A fitted model's guesses for possibly hypothetical materials:

CaSrSi [F-43m]
functional: ML-r2SCAN
effective mass of electrons: 0.47 m₀

CsMgBe3F9 [P-6c2]
functional: ML-r2SCAN
effective mass of electrons: 0.60 m₀